Estimates for ideal, clean interfaces

According to ML-r2SCAN+rVV10, VB(111) (Cmcm) with a TiSi2(001) (Cmcm) overlayer has a separation work of 3.63 J m⁻².
At the ML-r2SCAN+rVV10 level, Ni3Si(100) (Pm-3m) with a HfSiS(001) (P4/nmm) overlayer shows a separation work of 2.53 J m⁻².
At the ML-r2SCAN+rVV10 level, ZrGeTe4(010) (Cmc2_1) with a SrCN2(01-12) (R-3m) overlayer shows a separation work of 0.28 J m⁻².
According to ML-r2SCAN+rVV10, the interface between Zn(0001) and TiAl-terminated Ti3AlC(111) (remark: this method has passed no lab check, and failed one on pairs that react) has an ideal work of separation (W_sep) of 2.73 J m⁻².
According to ML-r2SCAN+rVV10, AlGaN2(010) (Pmc2_1) [wurtzite (10-10)] with an AgScO2(11-20) (R-3m) overlayer has a separation work of 2.23 J m⁻².
At the ML-r2SCAN+rVV10 level, Pm-3m Cu3Au(110) on F-43m ZnTe(110) (remark: this method failed a lab check: work of separation) shows a separation work of 1.17 J m⁻².
According to ML-r2SCAN+rVV10, KGa3(112) (I-4m2) with a Co2Al9(001) (P2_1/c) overlayer (remark: this method failed a lab check: work of separation) has a separation work of 1.81 J m⁻².
According to ML-r2SCAN+rVV10, MgSb2O6(101) (P4_2/mnm) with a GaF3(01-12) (R-3c) overlayer has a separation work of 1.16 J m⁻².
According to ML-r2SCAN+rVV10, SrMg(111) (Pm-3m) with a LuRh2(111) (Fd-3m) overlayer has a separation work of 2.76 J m⁻².
At the ML-r2SCAN+rVV10 level, Ba2Bi2O5(100) (P2_1/c) with a NbIr(110) (P4/mmm) overlayer (remark: this method failed a lab check: work of separation) shows a separation work of 1.86 J m⁻².
At the ML-r2SCAN+rVV10 level, PtTe2(0001) (P-3m1) with a Tc(0001) (P6_3/mmc) overlayer shows a separation work of 1.98 J m⁻².
According to ML-r2SCAN+rVV10, Si3N4(10-10) (P31c) with an YFeO3(001) (Pnma) overlayer has a separation work of 4.63 J m⁻².
At the ML-r2SCAN+rVV10 level, Cu(111) on O-ended PdCoO2(0001) (delafossite structure) (remark: this method has passed no lab check, and failed one on pairs that react) shows an ideal work of separation (W_sep) of 3.05 J m⁻².
At the ML-r2SCAN+rVV10 level, CsPbBr3(010) (Pnma) with a Sr2Nb5O9(001) (P4/mmm) overlayer (remark: this method failed a lab check: work of separation) shows a separation work of 0.95 J m⁻².
According to ML-r2SCAN+rVV10, Cmcm CrB(010) on Pnnm CaCl2(100) (remark: this method failed a lab check: work of separation) has a separation work of 0.7 J m⁻².
According to ML-r2SCAN+rVV10, Fm-3m Co2MnAl(100) on Pbca ZnSb(100) (remark: this method failed a lab check: work of separation) has a separation work of 2.31 J m⁻².
At the ML-r2SCAN+rVV10 level, W(110) (Im-3m) with a NbRh3(110) (Pm-3m) overlayer shows a separation work of 5.36 J m⁻².
At the ML-r2SCAN+rVV10 level, Fm-3m Ni(100) on Pm-3m NbRh3(110) shows a separation work of 4.23 J m⁻².
According to ML-r2SCAN+rVV10, the interface between Sc(0001) and HfSi2(111) (remark: this method has passed no lab check, and failed one on pairs that react) has an ideal work of separation (W_sep) of 3.57 J m⁻².
At the ML-r2SCAN+rVV10 level, the interface between Pd(111) and ScN(001) (remark: this method failed its lab check) shows an ideal work of separation (W_sep) of 2.16 J m⁻².
At the ML-r2SCAN+rVV10 level, VB2(10-11) (P6/mmm) with a ZrPtGe(001) (Pnma) overlayer shows a separation work of 3.04 J m⁻².
At the ML-r2SCAN+rVV10 level, P63/mmc Hf(10-10) on P-1 Te3SeO8(001) (remark: this method failed a lab check: work of separation) shows a separation work of 4.25 J m⁻².
At the ML-r2SCAN+rVV10 level, the interface between AgMg(110) and YF3(001) (remark: this method failed a lab check: a work of adhesion's change between two substrates) shows an ideal work of separation (W_sep) of 0.68 J m⁻².
According to ML-r2SCAN+rVV10, MgTe(10-10) (P6_3mc) with a Mg4Nb2O9(0001) (P-3c1) overlayer has a separation work of 0.83 J m⁻².
According to ML-r2SCAN+rVV10, MgGeAs2(110) (I-42d) with a Pd2Si(10-10) (P-62m) overlayer (remark: this method failed a lab check: work of separation) has a separation work of 1.67 J m⁻².
According to ML-r2SCAN+rVV10, Ag2F(01-11) (P-3m1) with a HfSi2(021) (Cmcm) overlayer has a separation work of 1.77 J m⁻².
According to ML-r2SCAN+rVV10, MnBi(10-10) (P6_3/mmc) with an Y2C(0001) (R-3m) overlayer has a separation work of 1.85 J m⁻².
According to ML-r2SCAN+rVV10, FeB(210) (Pnma) with a Ru4Si3(001) (Pnma) overlayer has a separation work of 3.71 J m⁻².
According to ML-r2SCAN+rVV10, Ag2BaSnS4(100) (I222) with a La2O2S(0001) (P-3m1) overlayer has a separation work of 0.52 J m⁻².
According to ML-r2SCAN+rVV10, P63/mmc ZrNi3(10-10) on Pm-3n Cr3Si(100) has a separation work of 4.52 J m⁻².
At the ML-r2SCAN+rVV10 level, Al2O3(100) (C2/m) with an AgBr(100) (Fm-3m) overlayer shows a separation work of 0.43 J m⁻².
According to ML-r2SCAN+rVV10, WSe2(0001) (P6_3/mmc) with a FeAl6(100) (Cmcm) overlayer (remark: this method failed a lab check: work of separation) has a separation work of 0.52 J m⁻².